Estimates, from a fitted model

For each compound: ML-estimated enthalpy of formation ΔH_f [eV per atom]; ML-estimated average atomic volume [Å³/atom]; ML-estimated Debye temperature θ_D [kelvin]; ML-estimated compression modulus [gigapascals]; ML-estimated thermal conductivity [W/mK]
NbNi<sub>2</sub>LuO<sub>6</sub>, -2.49 10.97 467 176 3.2
Ag<sub>3</sub>WN<sub>3</sub>, 0.17 15.00 178 78 1.3
Ta<sub>2</sub>MnNi, -0.17 14.61 309 220 12
Ga<sub>2</sub>GeO<sub>5</sub>, -2.16 11.76 524 135 6.3
Mg<sub>6</sub>MoN<sub>6</sub>, -0.92 12.28 616 115 6.0
LuS<sub>3</sub>, -1.49 20.6 249 53 3.8
FeAl3, -0.28 14.74 572 108 6.9
YbEu4Si2BrO9, -3.39 15.37 344 98 2.7
AsH<sub>4</sub>InO<sub>6</sub>, -1.37 10.43 359 44.8 2.4
H<sub>2</sub>Se, -0.06 17.22 166 7.9 4.2
GdO2 (P21/c), -3.28 13.30 398 154 4.5
Al2Gd2In, -0.58 23.6 269 65 12
AgAsCO, -0.16 18.83 159 16.4 1.8
LiCa<sub>3</sub>CdN<sub>3</sub>, -0.75 15.97 430 79 4.3
Ag<sub>0.89</sub>Ge<sub>0.11</sub>, 0.02 16.99 202 98 61
Mn<sub>3</sub>Ru, -0.12 13.17 408 131 14
Dy<sub>2</sub>P, -1.21 24.2 280 77 10
SrNiH6Br2O4, -1.38 12.60 292 31.9 1.4
SbAu3S3 (P212121), -0.15 22.1 119 28.5 0.53
Rb<sub>3</sub>Cu<sub>2</sub>O<sub>2</sub>, -1.02 24.1 188 27.9 1.2
LaSe<sub>3</sub>, -1.48 26.0 216 47.1 6.0
Li<sub>2</sub>Ge, -0.35 15.51 412 36.8 15
CaH4O2F2 (Pbcn), -2.06 9.62 401 34.6 2.0
SiH4 (P212121), 0.02 13.87 218 3.18 6.9
AlCe<sub>2</sub>Mn<sub>9</sub>, -0.20 16.23 328 83 3.8
NiS<sub>4</sub>Mo, -0.56 17.74 307 54 5.0
Nb<sub>3</sub>IO<sub>7</sub>, -2.57 15.74 340 80 2.4
TaC<sub>0.9761</sub>O<sub>0.0199</sub>, -0.75 10.95 591 346 54
LaLuMg<sub>2</sub>S<sub>5</sub>, -2.06 21.4 316 67 1.3
K9Er2Cd3Cl21, -2.13 28.3 200 20.8 0.67
ZnNa, -0.01 23.7 208 21.1 46
MoFe<sub>3</sub>, 0.02 12.26 478 206 16